Estimates, from a fitted model

# ML-estimated band gap energy [electronvolts]; ML-estimated Young's modulus [GPa]; ML-estimated Debye temperature [K]; ML-estimated heat of formation [eV/atom]
Ni0.09Ca0.91I2, 4.0 21 137 -1.69
Ir0.8918Cl0.0182Se2, 0.78 120 245 -0.41
In1.1Sn0.9CuS3.5, 1.2 61 254 -0.59
Cs6Eu2Cu4Sn3Se15, 1.1 28 149 -1.06
KNdGeO4, 5.3 100 379 -2.77
K2FeSi3S8, 2.5 34 266 -1.08
ZnC2(NO)2, 5.0 43 328 -0.63
Na2Zr2GeTe6, 0.72 37 172 -0.92
Rb2Ge, 0.59 15 132 -0.19
K12Ta2Ge3Pb3S20, 2.3 29 191 -1.12
Ge0.96N0.04, 0.56 100 332 0.01
AgDyS2, 2.5 63 224 -1.52
Cs2Pt0.93In0.1I5.9, 1.3 16 103 -0.94
Ag4ZnSi2S7 [No. 9], 2.8 51 242 -0.58
YN1.88Al0.12, 2.0 180 493 -1.30
CuH5Si0.25C1.75IN [No. 15], 2.9 19 212 -0.17
Sb2Se2.67S0.33, 1.2 35 178 -0.25
NaGeP, 1.3 64 353 -0.37
Na6ZnTe4, 2.8 27 190 -0.99
AlSnAgSe4, 1.8 44 199 -0.60
Ba3Tb2GeAs4S17, 2.4 45 238 -1.16
CaGe2WO6, 2.5 110 374 -2.20
ZrRuO4, 1.1 240 538 -2.44
CoGeN2O6, 3.4 58 344 -0.83
EuYCuS3, 1.9 80 282 -1.95
TmP2BiO8, 4.4 120 391 -2.65
Si0.2TeSn0.8, 0.46 41 173 -0.28
Ag2.7K0.3B5O9, 3.3 80 383 -2.05
LiCs0.4Cu2.6TiSe4, 1.7 47 222 -0.86
Ba3Fe2(PO4)4, 2.6 90 390 -2.77
Ba3Mn0.1Nb2Zn0.9O9, 3.3 180 395 -3.06
CsSb1.92As0.08S4, 2.0 27 170 -0.60